# Learned estimates of DFT results for possibly hypothetical materials

crystal	symmetry	system	theory	result
MnScGaS₄	Pm	(103̄) surface	ML-r²SCAN	r²SCAN adsorption energy of H 0.19 eV
NaCeAgS₃	P2₁/m	(203̄) surface	an ML model of the study of adsorption in HSE06 (starting from r²SCAN's structures)	E_ads(H) from HSE06 -0.39 eV
Gd₃Te₄	C2/m	(401̄) surface	ML-RPBE	DFT (RPBE) adsorption energy for H* 0.29 eV
Sn2Te2Se	Pnma	(001) surface	ML-RPBE	DFT (RPBE) adsorption energy for H* 0.56 eV
TiRh₄Ge₂	P2/m	(102̄) surface	ML-r²SCAN	r²SCAN adsorption energy of N -0.55 eV
AgCr₄S₅	C2/m	(203̄) surface	ML-RPBE	DFT (RPBE) adsorption energy for Cl* -0.70 eV
Nb4AuGeC2	P-6m2	(10-10) surface	ML-RPBE	OH adsorption energy (RPBE) -1.10 eV
La2NiSi	P21/m	(100) surface	ML-r²SCAN	energy of adsorption of NH₃ (r²SCAN meta-GGA) -0.78 eV
KIn₂Bi₂	P6̄m2	(0001) surface	an ML model of the study of adsorption in HSE06 (starting from r²SCAN+rVV10's structures)	NH₃ adsorption energy (HSE06) -0.42 eV
ZrCo2Rh5	P4/mmm	(001) surface	an ML model of the study of adsorption in HSE06+D4 (starting from r²SCAN's structures)	ΔE_ads of H (HSE06-D4) -0.85 eV
Pd₂AgGa	P4/mmm	(201) surface	an ML model of the study of adsorption in HSE06 (starting from r²SCAN's structures)	E_ads(H) from HSE06 -0.37 eV
Ru₃Pd₈	C2/m	(113) surface	an ML model of the study of adsorption in HSE06 (starting from r²SCAN's structures)	CO adsorption energy (HSE06) -2.10 eV
yttrium ruthenate	Fd3̄m	(110) surface	ML-RPBE	DFT (RPBE) adsorption energy for O* 1.09 eV
Ni4CuBe8	I4/mmm	(110) surface	ML-r²SCAN	r²SCAN adsorption energy of H -0.68 eV
Sc3Ni6Ge2	Im-3m	(100) surface	ML-RPBE	DFT (RPBE) adsorption energy for H* -0.92 eV
YPd2Cu6O4	Immm	(121) surface	ML-RPBE	DFT (RPBE) adsorption energy for C* 3.04 eV
Co₃Au₄Fe	I4/mmm	(114) surface	ML-BEEF-vdW, on RPBE's structures	E_ads(N) from BEEF-vdW 0.35 eV
Pt₅InCa	P4/mmm	(112) surface	an ML model of the study of adsorption in HSE06 (starting from r²SCAN+rVV10's structures)	CO adsorption energy (HSE06) -2.33 eV
SrLa2YFe	P4/mmm	(113) surface	ML-r²SCAN	r²SCAN adsorption energy of F -3.16 eV
Cs₃Ba₄Mg₃Sb₁₁Au	R3̄m	(011̄2) surface	ML-RPBE	DFT (RPBE) adsorption energy for H* -0.02 eV
LiMoRuIn	F4̄3m	(110) surface	an ML model of the study of adsorption in HSE06+D4 (starting from r²SCAN+rVV10's structures)	HSE06-D4 adsorption energy of CO -2.58 eV
Ca₃HfC	Pm3̄m	(111) surface	an ML model of the study of adsorption in HSE06+D4 (starting from r²SCAN+rVV10's structures)	HSE06-D4 adsorption energy of CO -2.46 eV
LuPdAl	P6̄2m	(213̄0) surface	ML-r²SCAN	r²SCAN adsorption energy of C 2.13 eV
Co₃Fe	P6₃/mmc	(0001) surface	ML-r²SCAN	energy of adsorption of NH₃ (r²SCAN meta-GGA) -0.87 eV